Machine-learning estimates, not calculations

Compound & Space group & System & Theory & Remark & Result \\
\hline
HfO2 & Pca21 & Cd on Hf's site next to F on O's site & estimated HSE06 & shallow levels aren't counted & transition level above valence band (0/-1) 0.95 eV \\
3C-SiC & F-43m & B on Si's site next to interstitial O & ML-estimated HSE06 & shallow levels aren't counted & transition level above valence band (0/-1) 1.14 eV \\
monoclinic ZrO2 & P21/c & S on O's site next to W on Zr's site & ML-HSE06 & shallow levels aren't counted & transition level above valence band (+1/0) 3.4 eV \\
zinc-blende SiGe & - & complex of a vanadium interstitial defect and Hf substituting for Si, an ordered alloy & ML-estimated HSE06 & shallow levels aren't counted & transition level above valence band (+1/0) 0.86 eV \\
gallium mononitride & - & P–Lu defect pair (P$_{Ga}$–Lu$_{Ga}$) & ML-estimated HSE06 & shallow levels aren't counted & transition level above valence band (+2/0) 2.86 eV \\
elemental silicon & - & Mn–Pt defect pair (Mn$_{i}$–Pt$_{Si}$) & surrogate HSE06 & shallow levels aren't counted & transition level above valence band (+1/0) 0.67 eV \\
α-aluminium oxide & - & Fe–B defect pair (Fe$_{Al}$–B$_{Al}$) & surrogate HSE06 & shallow levels aren't counted & transition level above valence band (-3/-4) 7.99 eV \\
aluminium nitride & - & Mn–Zr defect pair (Mn$_{i}$–Zr$_{Al}$) & surrogate HSE06 & shallow levels aren't counted & transition level above valence band (+4/+3) 0.18 eV \\